Machine-learning estimates, not calculations

{"compound": "BaAg2(011)/LuNiSb(110) stack", "method": "ML-r²SCAN+rVV10", "remark": "this method failed a lab check: work of separation", "work of separation per unit area [J m-2]": 1.6}
{"compound": "Pm-3m PrHg(110) on Pnma Mg2SiO4(101)", "method": "ML-r²SCAN+rVV10", "remark": "this method failed a lab check: work of separation", "work of separation per unit area [J m-2]": 1.53}